Estimated by a model fitted to DFT

compound & method & remark & ideal work of separation [J/m²] \\
\hline
CdCl$_2$(0001) deposited on hexagonal ZnS(0001)A & ML-predicted r2SCAN+rVV10 & - & 0.16 \\
LiTaO$_3$(11$\bar{2}$0) covered by Fe(110) & ML-predicted r2SCAN+rVV10 & this method failed a lab check: a work of adhesion's change between two substrates & 1.76 \\
CoCr$_2$O$_4$(110) deposited on RbTbS$_2$(10$\bar{1}$4) & ML-predicted r2SCAN+rVV10 & - & 0.96 \\
MoO$_3$(100) covered by Ca(111) & ML-predicted r2SCAN+rVV10 & this method failed a lab check: a work of adhesion's change between two substrates & 4.07 \\
Sb$_2$Se$_3$(101) deposited on KHoS$_2$(10$\bar{1}$4) & ML-predicted r2SCAN+rVV10 & - & 0.35 \\
Nb$_2$C(100) deposited on V$_3$Ge(100) & ML-predicted r2SCAN+rVV10 & - & 4.98 \\
LaNbO$_4$(010) deposited on RbO(011) & ML-predicted r2SCAN+rVV10 & - & 0.39 \\
rutile-type TiO$_2$(101) covered by Cr(110) & ML-predicted r2SCAN+rVV10 & this method failed a lab check: a work of adhesion's change between two substrates & 2.21 \\
SrRuO$_3$(100) deposited on CuInS$_2$(110) & ML-predicted r2SCAN+rVV10 & this method failed a lab check: work of separation & 1.29 \\
TaO$_2$(101) deposited on Ti$_5$Te$_4$(100) & ML-predicted r2SCAN+rVV10 & - & 0.85 \\
CoPt(100) deposited on Ba$_2$ZnBi$_2$(011) & ML-predicted r2SCAN+rVV10 & this method failed a lab check: work of separation & 2.3 \\
LaZn(100) deposited on HgIn(10$\bar{1}$4) & ML-predicted r2SCAN+rVV10 & - & 2.14 \\